Surrogate-model predictions

Within ML-estimated r2SCAN+rVV10, P21212 Pd7Se4(010) on P3221 SiO2(10-10) (remark: this method failed a lab check: work of separation) is found to have a work of interfacial separation of 1.61 J m⁻².

AgGaTe2 (101) [I-42d] on top of YPtSb (100) [F-43m] was studied in ML-estimated r2SCAN+rVV10, where its work of interfacial separation equals 1.15 J m⁻².

Within ML-estimated r2SCAN+rVV10, Nb4O5 (100) [P42/nmc] on top of NiTe2 (0001) [P-3m1] is found to have a work of interfacial separation of 2.02 J m⁻².

Within ML-estimated r2SCAN+rVV10, ZrAl3 (001) [I4/mmm] on top of LaOBr (001) [P4/nmm] (remark: this method failed a lab check: work of separation) is found to have a work of interfacial separation of 0.58 J m⁻².

MoSi2 (110) covered by Hf (0001) was studied in ML-estimated r2SCAN+rVV10 (remark: this method has passed no lab check, and failed one on pairs that react), where its work of separation (WoS) equals 4.34 J m⁻².

Pm-3m PrHg(111) on P-3m1 MgO2H2(0001) was studied in ML-estimated r2SCAN+rVV10 (remark: this method failed a lab check: work of separation), where its work of interfacial separation equals 0.87 J m⁻².

R-3c LaCuO3(11-20) on P-421c Pd4Se(100) was studied in ML-estimated r2SCAN+rVV10, where its work of interfacial separation equals 2 J m⁻².

Within ML-estimated r2SCAN+rVV10, Cu3Ge (100) [Pmmn] on top of AgCoO2 (10-10) [P63/mmc] (remark: this method failed a lab check: work of separation) is found to have a work of interfacial separation of 1.19 J m⁻².

Within ML-estimated r2SCAN+rVV10, P42/mnm IrO2(101) on P63/mmc Tc(10-10) is found to have a work of interfacial separation of 4.36 J m⁻².

Within ML-estimated r2SCAN+rVV10, Nd (0001) [P63/mmc] on top of ScPt3 (111) [Pm-3m] is found to have a work of interfacial separation of 3.45 J m⁻².

Within ML-estimated r2SCAN+rVV10, LaGaO3 (001) [Pnma] on top of InSb (110) [F-43m] is found to have a work of interfacial separation of 0.75 J m⁻².

Within ML-estimated r2SCAN+rVV10, Ru(0001) on V2C(111) (ζ-Fe2N structure) (remark: this method has passed no lab check, and failed one on pairs that react) is found to have a work of separation (WoS) of 4.45 J m⁻².

Within ML-estimated r2SCAN+rVV10, In (110) [I4/mmm] on top of LuS (100) [Fm-3m] is found to have a work of interfacial separation of 1.11 J m⁻².

Within ML-estimated r2SCAN+rVV10, CaAg (010) [Cmcm] on top of CdS (111)A [F-43m] (remark: this method failed a lab check: work of separation) is found to have a work of interfacial separation of 1.49 J m⁻².

Within ML-estimated r2SCAN+rVV10, Sc2O2S (0001) [P63/mmc] on top of SnO2 (100) [P42/mnm] is found to have a work of interfacial separation of 1.8 J m⁻².

Im-3m Na(110) on Ama2 Sr2SnS4(100) was studied in ML-estimated r2SCAN+rVV10 (remark: this method failed a lab check: work of separation), where its work of interfacial separation equals 0.92 J m⁻².

P63/mmc MoSe2(0001) on Fdd2 PtF4(100) was studied in ML-estimated r2SCAN+rVV10, where its work of interfacial separation equals 0.63 J m⁻².

Within ML-estimated r2SCAN+rVV10, Pnma Sb2Se3(100) on F-43m InP(100) is found to have a work of interfacial separation of 0.44 J m⁻².

Im-3m Ta(111) on Pm-3m CoGa(111) was studied in ML-estimated r2SCAN+rVV10, where its work of interfacial separation equals 5.08 J m⁻².

Within ML-estimated r2SCAN+rVV10, SrMg (111) [Pm-3m] on top of SrF2 (110) [Fm-3m] (remark: this method failed a lab check: work of separation) is found to have a work of interfacial separation of 0.6 J m⁻².

Within ML-estimated r2SCAN+rVV10, NiB (111) [Cmcm] on top of CoPt (100) [P4/mmm] is found to have a work of interfacial separation of 4.6 J m⁻².

Within ML-estimated r2SCAN+rVV10, MgAu (110) [Pm-3m] on top of ZrTe3 (10-1) [P21/m] is found to have a work of interfacial separation of 1.1 J m⁻².

Ni2B (101) [I4/mcm] on top of WSi2 (110) [I4/mmm] was studied in ML-estimated r2SCAN+rVV10, where its work of interfacial separation equals 4.19 J m⁻².

V3S (110) [I-42m] on top of InGaSb2 (100) [P-4m2] [zincblende (110)] was studied in ML-estimated r2SCAN+rVV10 (remark: this method failed a lab check: work of separation), where its work of interfacial separation equals 1.58 J m⁻².

P63/mmc Co(10-11) on P63/mmc NiSb(0001) was studied in ML-estimated r2SCAN+rVV10, where its work of interfacial separation equals 3.38 J m⁻².

Zn (0001) [P63/mmc] on top of GaSe (0001) [P63/mmc] was studied in ML-estimated r2SCAN+rVV10 (remark: this method failed a lab check: work of separation), where its work of interfacial separation equals 0.4 J m⁻².

Yb3Si5 (10-11) [P-62m] on top of BaTe3 (101) [P-421m] was studied in ML-estimated r2SCAN+rVV10 (remark: this method failed a lab check: work of separation), where its work of interfacial separation equals 1.48 J m⁻².

Within ML-estimated r2SCAN+rVV10, PdSi (111) covered by Hf (0001) (remark: this method has passed no lab check, and failed one on pairs that react) is found to have a work of separation (WoS) of 3.98 J m⁻².

Within ML-estimated r2SCAN+rVV10, Bi4O7 (010) [P-1] on top of KMgF3 (100) [Pm-3m] is found to have a work of interfacial separation of 0.27 J m⁻².

NbIr3 (100) [Pm-3m] on top of Ni2In3 (0001) [P-3m1] was studied in ML-estimated r2SCAN+rVV10, where its work of interfacial separation equals 3.46 J m⁻².

TaSi2 (0001) [P6422] on top of VTc (110) [Pm-3m] was studied in ML-estimated r2SCAN+rVV10, where its work of interfacial separation equals 5.14 J m⁻².

Within ML-estimated r2SCAN+rVV10, MoTe2 (0001) [P63/mmc] on top of CaCd2P2 (0001) [P-3m1] is found to have a work of interfacial separation of 0.47 J m⁻².